Estimates, from a fitted model

For each compound: ML-estimated band gap [eV]; ML-estimated Youngs modulus [gigapascals]
SnO0.2S1.8 2.03, 57
KBi3As2S10 1.47, 34.1
Pb0.6Sn0.4Br2 3.17, 19.5
HRhO2 2.05, 203
Sr2HoSbSe6 (P2_1/c) 1.25, 58
Sr0.83Ti0.95Cu0.17O3 2.54, 209
Al0.4Ga0.6As 1.94, 108
RbHg2Cl5 3.83, 18.5
Ce0.84Zr0.16O2 (Fm-3m) 3.12, 217
SrNi2S2O 1.06, 88
Zr2CsInS6 2.10, 39.2
Mo0.26W0.74S0.33Se1.67 1.70, 88
Zr0.25Sn0.75O2 4.18, 257
CaPt(BO3)2 2.89, 166
Sc3Cd2InTe2Se6 1.26, 54
Rb1.2Cs0.8AgPS4 2.72, 21.4
Ba2Sb2Se3O2 1.74, 48.8
SrSmCuSe3 1.96, 66
Ga1.2Cu0.7Se2.3 1.61, 70
Ga0.08Al0.92N 5.76, 309
MnFe0.5In1.5O4 1.87, 153
Na3FeAg6P6S21 1.84, 32.7
Si0.75Pd0.25F4 3.59, 37.9
Hg0.01Cd0.99Te 1.40, 38.0
HoCuO2 (R-3m) 3.55, 107
CaBr0.9Cl0.1I 5.86, 21.2
Cs3In2Br9 3.54, 16.0
CuGaP2S6 2.55, 42.6
KCdSb (P6_3/mmc) 0.45, 36.6
HoCl0.2Br0.8O (P4/nmm) 5.63, 74
Cd0.11Hg0.89Te 0.15, 37.5
ZrS0.2Se1.8 1.07, 59